{"formula": "InP", "sg": "P63mc", "case": "Ge on P's site", "xc": "ML-r2SCAN with HSE06 band edges", "remark": "further charges may be stable", "acceptor ionization energy (0/-) [eV]": 0.21}
{"formula": "ThAlGe", "sg": "Cmcm", "xc": "ML-DFT-r2SCAN", "formation enthalpy [eV atom⁻¹]": -0.64}
{"formula": "MnN2Sc2", "sg": "I4/mmm", "case": "V_N⁰ center, nitrogen chemical potential at its upper limit", "xc": "ML-DFT-PBEsol", "formation enthalpy [eV]": 3.44}
{"formula": "Al2Ca3N5Nb(100) slab", "sg": "I-4", "xc": "ML-DFT-r2SCAN", "IP [eV]": 2.84}
{"formula": "CuAu(101) bonded to WO3(001)", "xc": "ML-r2SCAN+rVV10 with HSE06 band edges", "φBn [eV]": 0.32}
{"formula": "Sr2TiCr2RuO12", "sg": "Pmmm", "xc": "ML-DFT-r2SCAN", "remark": "without LO-TO splitting", "highest-frequency Γ mode without LO–TO splitting [cm⁻¹]": 894}
{"formula": "GaSb/In0.625Al0.375Sb interface, coherently strained to (001)-oriented InAs", "xc": "ML-HSE06+SOC", "remark": "this method failed a lab check", "CBO (Al0.375In0.625Sb relative to GaSb) [eV]": 0.22}
{"formula": "Hg6Pd2S6Ta3(10-10) slab", "sg": "P321", "xc": "ML-DFT-r2SCAN", "work function Φ [eV]": 4.56}
{"formula": "Cmcm TiSi2(021) on C2/c Ta2O5(100)", "xc": "ML-r2SCAN+rVV10 with HSE06 band edges", "remark": "this method failed a lab check", "φBn [eV]": 0.46}
{"formula": "Hf2MgSe6Sr", "sg": "C2/m", "case": "V_Se⁰ center, selenium chemical potential at its upper limit", "xc": "ML-DFT-r2SCAN", "formation enthalpy [eV]": 4.18}
{"formula": "MgNi3Ge2", "sg": "P63/mmc", "case": "(11-20) surface", "xc": "ML-DFT-r2SCAN", "work function Φ [eV]": 4.58}
{"formula": "Ra2MgWO6", "sg": "Fm-3m", "case": "(331) surface, from the bulk band edges", "xc": "ML-DFT-r2SCAN", "IP [eV]": 5.26}
{"formula": "face-centered cubic magnesium", "case": "dilute Y impurity", "xc": "ML-DFT-r2SCAN", "solution energy relative to the elemental solute [eV]": 0.11}
{"formula": "Co3PtY3(100) slab", "sg": "Cmcm", "xc": "ML-DFT-r2SCAN", "work function Φ [eV]": 3.26}
{"formula": "TiAl(101) bonded to LiGaO2(100)", "xc": "ML-r2SCAN+rVV10 with HSE06 band edges", "φBn [eV]": 0.92}
{"formula": "BiBrO2Sr", "sg": "Cmcm", "xc": "ML-DFT-r2SCAN", "estimated VBM–CBM gap [eV]": 3.71}
{"formula": "C30H24GaN4O8", "sg": "P-1", "xc": "ML-r2SCAN+rVV10", "estimated VBM–CBM gap [eV]": 2.30}
{"formula": "LiAcMnO3", "sg": "C2/m", "xc": "ML-DFT-r2SCAN", "effective mass of a hole (m*h) [m0]": 4.2}
{"formula": "Pt3Ti", "sg": "P4/mmm", "xc": "ML-DFT-r2SCAN", "incompressibility [GPa]": 258}
{"formula": "C28H30N4O4", "sg": "P-1", "xc": "ML-r2SCAN+rVV10", "CBM effective mass [m0]": 6.4}
{"formula": "Co3O12Sc2Si3(211) slab", "sg": "Ia-3d", "case": "from the bulk band edges", "xc": "ML-DFT-HSE06", "IP [eV]": 7.59}
{"formula": "AgScO2(01-12) deposited on ZnGa2O4(100)", "xc": "ML-r2SCAN+rVV10 with HSE06 band edges", "VBO (AgScO2 relative to ZnGa2O4) [eV]": 1.80}
{"formula": "Y2Zr2GaSb", "sg": "I4mm", "case": "(110) surface", "xc": "ML-DFT-r2SCAN", "Ead of H using r²SCAN [eV]": -1.18}
{"formula": "YS on diamond(110)", "xc": "ML-r2SCAN with HSE06 band edges", "remark": "this method failed a lab check", "φBn [eV]": 4.17}
{"formula": "β-Ga1.25Al0.75O3/β-Al1.25In0.5Ga0.25O3 interface, coherently strained to (−201)-oriented β-Al0.5Ga1.5O3", "xc": "an ML model of a dielectric-dependent hybrid+SOC", "remark": "this method failed a lab check", "CBO (β-Al1.25In0.5Ga0.25O3 relative to β-Al0.75Ga1.25O3) [eV]": -0.03}
{"formula": "CaLuO4(010) slab", "sg": "Cm", "case": "from the bulk band edges", "xc": "ML-DFT-r2SCAN", "IP [eV]": 4.91}
{"formula": "BaMgIn2Pd2", "sg": "P-62m", "xc": "ML-DFT-r2SCAN", "incompressibility [GPa]": 58}
{"formula": "F6FeMn(010) slab", "sg": "P2/c", "case": "from the bulk band edges", "xc": "ML-DFT-HSE06", "IP [eV]": 9.54}
{"formula": "Gd(SeO4)Cl", "sg": "P21/c", "xc": "ML-r2SCAN and HSE06", "static k value": 9.9}
{"formula": "CuFr2Rb3Sb2", "sg": "R-3m", "xc": "ML-DFT-HSE06", "estimated VBM–CBM gap [eV]": 1.48}
{"formula": "C", "sg": "P63/mmc", "case": "dilute Cu solute", "xc": "ML-r2SCAN+rVV10", "solution energy relative to the elemental solute [eV]": 6.87}
{"formula": "C8H18BrNO2SZn", "sg": "P-1", "xc": "ML-r2SCAN+rVV10", "effective mass of a hole (m*h) [m0]": 9.5}